MgSc2O in R-3m, V_Mg^×, under magnesium-rich conditions
functional: ML-r2SCAN
formation energy: 1.49 eV

InScS3(11-20) slab in R3c
functional: ML-r2SCAN+rVV10
E_surf: 0.80 J m-2

Pd(111) on TaN(10−10) (tungsten carbide structure)
functional: ML-r2SCAN+rVV10
remark: this method failed a lab check
ideal work of separation (W_sep): 2.52 J m-2

CuZn3Sr16 in P-6m2
functional: ML-r2SCAN
E_f: -0.01 eV/atom

CsAlWSi2N5 in R3m
functional: ML-r2SCAN+rVV10
estimated band gap: 0.00 eV

TiGa3 on Si(111)
functional: ML-r2SCAN with HSE06 band edges
remark: this method failed a lab check
n-SBH: 0.45 eV

Y2AlFe2CoF18 in P-1
functional: ML-HSE06
estimated band gap: 4.14 eV

RhIrLaSi2 in I-4m2
functional: ML-HSE06
estimated band gap: 0.00 eV